crystal & functional & remark & density [g/cm³] \\
\hline
52TiO$_{2}$-26HfO$_{2}$-22PbO glass (mol%) & ML-r2SCAN+rVV10 & a learned potential made the glass & 6.60 \\
glassy Ni$_{93}$W$_{7}$ & ML-r²SCAN & a learned potential made the glass & 10.17 \\
42.9La$_{2}$O$_{3}$-35.7TiO$_{2}$-21.4SrO glass (mol%) & ML-r2SCAN+rVV10 & a learned potential made the glass & 5.51 \\
58B$_{2}$O$_{3}$-27Y$_{2}$O$_{3}$-15Ta$_{2}$O$_{5}$ glass (mol%) & ML-r2SCAN+rVV10 & a learned potential made the glass & 4.33 \\
glassy Co$_{56}$P$_{38}$Cu$_{6}$ & ML-r²SCAN & a learned potential made the glass & 7.15 \\
54ZrO$_{2}$-24.8Al$_{2}$O$_{3}$-21.2La$_{2}$O$_{3}$ glass (mol%) & ML-r2SCAN+rVV10 & a learned potential made the glass & 5.10 \\
amorphous N69Ti31 oxide & ML-r2SCAN+rVV10 & a learned potential made the glass & 3.54 \\
glassy Ni$_{51}$Fe$_{22}$B$_{24}$W$_{3}$ & ML-r²SCAN & a learned potential made the glass & 8.50 \\